# Values estimated by a neural network for possibly hypothetical materials

[ML-r²SCAN] monoclinic Ho₆Tl₂V₉C₃N(011) surface (space group Pm): work function φ = 3.39 eV
[ML-r²SCAN+rVV10 with HSE06 band edges] P-3m1 CaMg2Sb2(0001) on Fd-3m ZnAl2S4(100): band offset VBM(film) − VBM(substrate) = 2.62 eV
[ML-r²SCAN with HSE06 band edges] cubic InAl₃P₄ (space group P4̄3m), P-on-Al antisite (remark: further charges may be stable): (1+/0) level relative to the valence band maximum = 1.51 eV
[ML-r²SCAN+rVV10] monoclinic Sr₂SiSe₂S₂ (space group P2₁/m), evaluated at temperature T = 300 K: isotopically pure κph = 0.95 W/(m·K)
[ML-GGA-PBEsol] tetragonal TaCu₁₆Be₇Ge₇SiSe₃₂ (space group P4̄2m): E_form = -0.33 eV/atom
[ML-r²SCAN] La2MnO4 (space group I4/mmm), (001) surface: ionization potential = 3.14 eV
[ML-r²SCAN] amorphous Si40La37Ta12Sc11 oxide (remark: a learned potential made the glass): E_form = -3.35 eV/atom
[ML-r²SCAN+rVV10] a-ZrO₂–La₂O₃–TiO₂ (56.4 mol% ZrO₂, 22.7 mol% La₂O₃, 20.9 mol% TiO₂) (remark: a learned potential made the glass): E_form = -3.68 eV/atom